{"compound": "ZnFe2Ti2(SO4)6", "space_group": "R3", "method": "ML-r2SCAN+U", "hole mass (along c) [m_e]": 39}
{"compound": "YCu5Ni6", "space_group": "P-62m", "method": "ML-r2SCAN", "lowest plasmon [eV]": 9.4}
{"compound": "ordered Ba0.5Sr0.5In3", "space_group": "P4/mmm", "method": "ML-r2SCAN", "elastic constant (C13) [GPa]": 25}
{"compound": "Zn2MoCr3", "space_group": "R-3m", "method": "ML-r2SCAN", "elastic constant (C33) [GPa]": 231}
{"compound": "Sr4GaCoPt2O12", "space_group": "Pmma", "method": "ML-r2SCAN+U", "states at Fermi level [per eV per atom]": 0.367}
{"compound": "Ag2SnTe3", "space_group": "Imm2", "method": "ML-r2SCAN+rVV10", "mean interband ε2 from 800 to 2500 nm": 7.7}
{"compound": "BiOS", "space_group": "I4/mmm", "method": "ML-r2SCAN with spin–orbit coupling", "valence spin splitting [meV]": 0.00}
{"compound": "Ca7Cd(O2)8", "space_group": "P1", "system": "(100) slab, from the bulk band edges", "method": "ML-r2SCAN", "electron affinity [eV]": 1.48}